Machine-learning estimates, not calculations

crystal	functional	remark	result
hexagonal Ti(0001) on top of cubic NbIr3(100)	estimated r2SCAN+rVV10	-	interface separation energy 6.7 J/m²
Pm-3m HoHg(110) on Fm-3m HfO2(111)	estimated r2SCAN+rVV10	this method failed a lab check: work of separation	interface separation energy 1.5 J/m²
Zr(0001) on Nb2O5(111) (B-type pentoxide structure)	estimated r2SCAN+rVV10	this method failed a lab check: a work of adhesion's change between two substrates	work of interfacial separation per unit area 3.6 J/m²
cubic MgAu(110) on top of cubic Ti3AlC(110)	estimated r2SCAN+rVV10	-	interface separation energy 2.9 J/m²
cubic Co2MnGa(110) on top of cubic CuAu3(110)	estimated r2SCAN+rVV10	-	interface separation energy 3.2 J/m²
cubic TbHg(111) on top of cubic K2Se(111)	estimated r2SCAN+rVV10	this method failed a lab check: work of separation	interface separation energy 0.9 J/m²
cubic InTe(100) on top of trigonal Ag2BaS2(10-11)	estimated r2SCAN+rVV10	this method failed a lab check: work of separation	interface separation energy 0.5 J/m²
cubic BaNbO3(110) on top of orthorhombic ZrGe(001)	estimated r2SCAN+rVV10	-	interface separation energy 1.2 J/m²